These notes report only estimates from a machine-learned model of what the named methods would give, not calculations or measurements. Some random noise has been added.

The value we adopt for the ML-estimated HSE06 interstitial trapping energy (energy before capture minus energy after, neutral charge states throughout) of diamond cubic silicon (Fd-3m) containing cobalt at an interstitial site attached to a vacant site bordered by four Ge in substitutional positions is about 3.10 eV.
The predicted interfacial work of separation (both surfaces relaxed, impurity retained by the one that binds it more strongly) for NiAl(110)/Si-terminated 312 MAX-structured Ti3SiC2(0001) with hydrogen impurities at 1.2e15 cm⁻² between film and substrate (remark: not checked against measurements), using ML-estimated r2SCAN, is 0.71 J m⁻².
What does ML-estimated HSE06 give for the pairing energy (energy cost of separating the pair) for neutral defects of a complex of Ti on a lattice site and In on a lattice site (Ti_{Si}–In_{Si}) in Si? 0.0 eV.
System: nitrogen on the Ge sublattice placed at the ZrGe-on-Ge(001) interface (remark: an idealized interface); functional: ML-estimated r2SCAN; interface segregation energy (lowest-energy interface site minus semiconductor bulk site): -3.2 eV.
